Surrogate-model predictions

We ran ML-predicted r²SCAN+rVV10 on the Im3̄m Mo(110)/Cmc2₁ Si₂N₂O(110) interface (remark: this method failed a lab check: work of separation) and found that its work of separation is 2.6 J/m^2.
When the P4/mbm Ta₃B₂(111)/P4mm BaTiO₃(110) interface is calculated with ML-predicted r²SCAN+rVV10 (remark: this method failed a lab check: work of separation), the work of separation is 2.1 J/m^2.
We ran ML-predicted r²SCAN+rVV10 on the Ba(110)–SiC(101̄0) (4H structure) interface (remark: this method failed its lab check) and found that its work of separation is 2.3 J/m^2.
When the P6/mmm HfB₂(112̄0)/P4/mcc TaTe₄(100) interface is calculated with ML-predicted r²SCAN+rVV10, the work of separation is 1.4 J/m^2.
When Pnma PtGe(011) on Im-3m Mo(110) is calculated with ML-predicted r²SCAN+rVV10, the work of separation is 3.5 J/m^2.
When Fm-3m ZrB12(110) on Pnnm CuSe2(010) is calculated with ML-predicted r²SCAN+rVV10, the work of separation is 2 J/m^2.
We ran ML-predicted r²SCAN+rVV10 on the Cmcm ZrSi(111)/Fm3̄m TbTe(100) interface and found that its work of separation is 1.2 J/m^2.
When the C2/m MgV₂O₆(001)/Immm Na₂PtO₂(011) interface is calculated with ML-predicted r²SCAN+rVV10, the work of separation is 0.8 J/m^2.
When the I4₁md TaAs(001)/R3̄m CaCN₂(112̄0) interface is calculated with ML-predicted r²SCAN+rVV10 (remark: this method failed a lab check: work of separation), the work of separation is 0.2 J/m^2.
We ran ML-predicted r²SCAN+rVV10 on Cmcm HfTe5(010) on Cmcm TiSi2(021) and found that its work of separation is 0.6 J/m^2.
We ran ML-predicted r²SCAN+rVV10 on the Pm3̄m HoRh(110)/Im3̄m Fe(100) interface and found that its work of separation is 3.3 J/m^2.
We ran ML-predicted r²SCAN+rVV10 on the P3̄m1 CaMg₂As₂(0001)/I222 Ag₂BaSnSe₄(010) interface and found that its work of separation is 0.5 J/m^2.